A fitted model's guesses (not calculations):

- junction between Al$_x$Ga$_{1-x}$As (x = 0.25) and In$_x$Ga$_{1-x}$P (x = 0.375), pseudomorphic on Cd$_{0.875}$Mg$_{0.125}$S(001): ML-HSE06 + spin-orbit coupling (remark: this method failed a lab check) ΔE$_c$ (In$_{0.375}$Ga$_{0.625}$P relative to Al$_{0.25}$Ga$_{0.75}$As) 0.09 eV
- Al0.125Ga0.875As/ZnSe0.9375Te0.0625 on ZnSe(001): ML-HSE06 + spin-orbit coupling (remark: this method failed a lab check) ΔE$_c$ (ZnSe$_{0.9375}$Te$_{0.0625}$ relative to Al$_{0.125}$Ga$_{0.875}$As) 0.02 eV